Machine-learning estimates, not calculations

Calculations on Sc substituting for Zn and interstitial K on neighbouring sites in zinc-blende ZnTe with surrogate HSE06 (remark: shallow levels aren't counted) yield a ε(+2/0) − E_V of 1.63 eV. With ML-predicted HSE06, we obtain for Be replacing a Ga atom next to F in place of one O atom in crystalline InGaZnO4, with Ga and Zn ordered in rows (remark: shallow levels aren't counted) a position of the +1/0 level above the VBM of 0.27 eV. With ML-HSE06, we obtain for In occupying one W site and one H atom in an interstitial position side by side in 2H-WSe2 in P63/mmc (remark: shallow levels aren't counted) a ε(0/-1) above the valence band maximum of 0.21 eV. With estimated HSE06, we obtain for the P_Al-H_i complex in α-Al2O3 (remark: shallow levels aren't counted) a (+3/+1) level measured from the valence band maximum of 3.68 eV. Calculations on Cl on the P site next to a vanadium interstitial in InP with surrogate HSE06 (remark: shallow levels aren't counted) yield a (2+/3+) CTL above the VBM of 0.47 eV. With ML-predicted HSE06, we obtain for Cu on the Hf sublattice with a single W atom replacing Hf as its nearest neighbour in HfO2 in Pca21 (remark: shallow levels aren't counted) a -3/-4 level relative to the VBM of 5.23 eV. With surrogate HSE06, we obtain for As on Ga's site next to a vacancy of Ga in zinc-blende GaAs in F-43m (remark: shallow levels aren't counted) a transition level above valence band (0/-1) of 0.38 eV. With surrogate HSE06, we obtain for As on O's site next to B on Si's site in sinoite (Si2N2O) (remark: shallow levels aren't counted) a E(+2/+1) − E_VBM of 0.7 eV. With estimated HSE06, we obtain for a complex of substitutional Cu on the Si sublattice and Sb at a Si site in 4H-SiC (remark: shallow levels aren't counted) a position of the +1/0 level above the VBM of 0.17 eV. Calculations on sodium at a gallium site next to a H_i interstitial in wurtzite GaN with ML-HSE06 (remark: shallow levels aren't counted) yield a transition level above valence band (0/-1) of 0.65 eV. Calculations on a nearest-neighbor pair of an extra, interstitial copper atom and lanthanum replacing an indium atom in bixbyite In2O3 in Ia-3 with estimated HSE06 (remark: shallow levels aren't counted) yield an energy of the +3/+2 transition above the valence band top of 0.2 eV. Calculations on a Nb_Y substitution paired with Si in place of one O atom in cubic Y2O3 in Ia-3 with ML-HSE06 (remark: shallow levels aren't counted) yield a position of the +4/+2 level above the VBM of 2.22 eV.